Estimated by a model fitted to DFT

When Mg on Zr's site next to interstitial Mn in baddeleyite (ZrO2) is calculated with estimated HSE06, the energy lowering upon pairing, Mg_Zr(0) + Mn_i(+3) → Mg_Zr–Mn_i(+3) is 1.62 eV.

We ran ML-predicted HSE06 on the B_Si-O_N complex in orthorhombic Si2N2O and found that its neutral binding energy is 5.95 eV.

When the 1NN complex of an interstitial Cu atom with the Se_Si substitutional defect in silicon is calculated with ML-predicted HSE06 (remark: shallow levels aren't counted), the +1/0 thermodynamic level below the CBM is 0.25 eV.

We ran estimated HSE06 on the nearest-neighbour pair of the Zr_Al substitutional defect and Mo at a site normally held by Al in corundum (Al2O3) and found that its binding energy (attraction positive) for Mo_Al(+2) + Zr_Al(+1) → Mo_Al–Zr_Al(+3) is -0.7 eV.

We ran ML-HSE06 on the P_N-Si_N complex in wurtzite GaN and found that its binding energy for all-neutral constituents is 0.42 eV.

When Zr substituting for Ge directly beside Be on the Ge sublattice in rutile GeO2 is calculated with ML-predicted HSE06 (remark: shallow levels aren't counted), the +1/0 thermodynamic level below the CBM is 3.48 eV.

We ran ML-estimated HSE06 on Hf on Mo's site next to a vacancy of Mo in 2H-MoS2 and found that its binding energy of the 0 complex is 1.09 eV.

We ran ML-predicted HSE06 on the Mn_Hf-Nb_Hf pair in m-HfO2 and found that its neutral complex dissociation energy is 2.24 eV.

We ran estimated HSE06 on a nearest-neighbor pair of Sr substituting for Zr and a Lu atom occupying a Zr site in HfZrO4 (Pc) (an ordered alloy) (remark: shallow levels aren't counted) and found that its transition level above valence band (0/-1) is 0.87 eV.

We ran ML-estimated HSE06 on the +2 state of interstitial Re in ZnTe (zinc-blende) and found that its migration barrier is 1.27 eV.

When the Na_i defect in the first coordination shell of Na at a site normally held by Ga in beta-Ga2O3 (C2/m) is calculated with estimated HSE06 (remark: shallow levels aren't counted), the +2/+1 charge-state transition energy above the VBM is 0.31 eV.

We ran surrogate HSE06 on Al replacing a C atom next to an extra, interstitial O atom in 4H-SiC (remark: shallow levels aren't counted) and found that its transition level above valence band (+2/+1) is 0.46 eV.